Estimated by a model fitted to DFT

Q: What does surrogate r2SCAN+rVV10 give for TiGa3 (001) [I4/mmm] on top of SrCuAs (10-10) [P63/mmc] (remark: this method failed a lab check: work of separation)?
A: The ideal work of separation is 1.6 J m⁻².

Task: estimate the surrogate r2SCAN+rVV10 result for Ag (110) [Fm-3m] on top of Nb5B6 (010) [Cmmm].
Answer: ideal work of separation 2.8 J m⁻²

Task: estimate the surrogate r2SCAN+rVV10 result for La (111)/Mo-terminated Mo2B (001) (remark: this method has passed no lab check, and failed one on pairs that react).
Answer: ideal work of separation 3.1 J m⁻²

Q: What does surrogate r2SCAN+rVV10 give for BaSb2O6 (10-11) [P-31m] on top of AgCoO2 (0001) [P63/mmc]?
A: The ideal work of separation is 1.1 J m⁻².

Task: estimate the surrogate r2SCAN+rVV10 result for CoAl (110) [Pm-3m] on top of V3B4 (001) [Immm].
Answer: ideal work of separation 4.3 J m⁻²

Task: estimate the surrogate r2SCAN+rVV10 result for Pr2O2Te (103) [I4/mmm] on top of RbHoS2 (10-14) [R-3m].
Answer: ideal work of separation 1.1 J m⁻²

Task: estimate the surrogate r2SCAN+rVV10 result for ScPd3 (110) [Pm-3m] on top of SnS (100) [Pnma] (remark: this method failed a lab check: work of separation).
Answer: ideal work of separation 1.8 J m⁻²

Q: What does surrogate r2SCAN+rVV10 give for BiVO4 (11-1) [C2/c] on top of SrIn2O4 (001) [Pnma]?
A: The ideal work of separation is 0.9 J m⁻².

Task: estimate the surrogate r2SCAN+rVV10 result for MgAl2Se4 (0001) [R-3m] on top of Ba3Nb2O8 (0001) [R-3m].
Answer: ideal work of separation 0.2 J m⁻²

Task: estimate the surrogate r2SCAN+rVV10 result for Pb (001)/BeAl2O4 (101) (remark: this method failed a lab check: a work of adhesion's change between two substrates).
Answer: ideal work of separation 0.5 J m⁻²

Q: What does surrogate r2SCAN+rVV10 give for Fd-3m LiZn(111) on R-3c Ga2O3(0001) (remark: this method failed a lab check: work of separation)?
A: The ideal work of separation is 2.1 J m⁻².

Task: estimate the surrogate r2SCAN+rVV10 result for ZrIr3 (100) [Pm-3m] on top of AgScSe2 (10-12) [P-3m1] (remark: this method failed a lab check: work of separation).
Answer: ideal work of separation 2.2 J m⁻²